# Predictions of a model fitted to DFT for materials that may not exist (not first-principles results)

We ran ML-DFT-r2SCAN on YCuSi (P-62m) and found that its shear modulus G is 64 GPa. When BiAlSc$_{4}$Zr$_{9}$C$_{5}$ (#99) is calculated with ML-DFT-r2SCAN, the shear modulus G is 71 GPa. We ran ML-r2SCAN+D4 on LaIBr (#160) and found that its shear modulus G is 9.8 GPa. We ran ML-r2SCAN+rVV10 on NaAs$_{4}$S$_{8}$ (#12) and found that its shear modulus G is 10.7 GPa.